Surrogate-model predictions

## P63/mmc Ta2GaC(0001) on I-4 Cu2ZnSnS4(100)
ML-predicted r2SCAN+rVV10 results
remark: this method failed a lab check: work of separation
W_sep: 3.07 J/m²

## Ni2Si (001) (Pnma) grown on Pt (111) (Fm-3m)
ML-predicted r2SCAN+rVV10 results
W_sep: 4.51 J/m²

## TbAs (100) (Fm-3m) grown on AlGaAs2 (100) (P-4m2) [zincblende (110)]
ML-predicted r2SCAN+rVV10 results
remark: this method failed a lab check: work of separation
W_sep: 0.76 J/m²

## Mo3Si (110) (Pm-3n) grown on PdCoO2 (01-12) (R-3m)
ML-predicted r2SCAN+rVV10 results
W_sep: 3.22 J/m²